{"compound": "Ba2Mn3O10Sn2", "space_group": "Pbca, #61", "method": "ML-r2SCAN+U", "bulk modulus B0 [GPa]": 120}
{"compound": "AuSb2Sn4", "space_group": "C2/m, #12", "method": "ML-r²SCAN", "bulk modulus B0 [GPa]": 53}
{"compound": "Cl5La5Mo2O12Sr", "space_group": "P-1, #2", "method": "ML-r2SCAN+rVV10", "bulk modulus B0 [GPa]": 84}
{"compound": "Ba2MnS4", "space_group": "P3m1, #156", "method": "ML-r2SCAN+rVV10", "bulk modulus B0 [GPa]": 39.1}
{"compound": "La3AgSiSe7", "space_group": "P63", "method": "ML-r2SCAN+rVV10", "bulk modulus B0 [GPa]": 59}
{"compound": "V3W5C4", "space_group": "Pmc21", "method": "ML-r²SCAN", "bulk modulus B0 [GPa]": 324}
{"compound": "Cu5PtZn6", "space_group": "P-42m, #111", "method": "ML-r²SCAN", "bulk modulus B0 [GPa]": 143}
{"compound": "AsO4Zr", "space_group": "Cm, #8", "method": "ML-r²SCAN", "bulk modulus B0 [GPa]": 78}
{"compound": "Cu2MoO5", "space_group": "I41/a, #88", "method": "ML-r²SCAN", "bulk modulus B0 [GPa]": 93}
{"compound": "Ca2N2Zn", "space_group": "R3, #146", "method": "ML-r2SCAN+rVV10", "bulk modulus B0 [GPa]": 86}
{"compound": "AsTe3Y4", "space_group": "Cmmm, #65", "method": "ML-r2SCAN+rVV10", "bulk modulus B0 [GPa]": 69}
{"compound": "InBi3Sb5RhAu6", "space_group": "P-4", "method": "ML-r2SCAN+rVV10", "bulk modulus B0 [GPa]": 89}